Estimates for ideal, clean interfaces

{"formula": "P4/nmm TmOI(001) on Pmc21 AlInN2(110) [wurtzite (10-10)]", "xc": "ML-predicted r2SCAN+rVV10", "work of separation [J/m²]": 0.4}